# Approximate values from a learned model (not first-principles results)

Crystal	Symmetry	Method	Remark	Result
orthorhombic InB31N32	Imm2, No. 44	ML-HSE06+D3	-	estimated band gap 4.7 eV
In0.0625Al0.125Ga0.8125As0.875Sb0.125/In0.875Ga0.125As0.3125P0.6875 interface on Ge(110)	-	ML-HSE06 + SOC	this method failed a lab check	electron barrier from the first layer into the second -0.3 eV